Calculated results with some random noise added

approximate HSE06 run on monoclinic HfO2 (P21/c), Nb on Hf's site next to S on O's site (remark: Nb_Hf–S_O(+7) may not be converged; the host may rearrange around S_O(+6); S_O(+6) may not be converged; a level of Nb_Hf–S_O may be missing) finished: binding energy E_b (positive means attraction) for (Nb_{Hf}-S_{O})^••••••• formed from Nb_{Hf}^• + S_{O}^•••••• = -1.29 eV
approximate HSE06 run on 4H-SiC (P6_3mc, hexagonal), defect pair of As on the Si site and an interstitial O atom (As_{Si}–O_{i}) finished: binding energy E_b (positive means attraction) for (As_{Si}-O_{i})^• formed from As_{Si}^• + O_{i}^× = -0.34 eV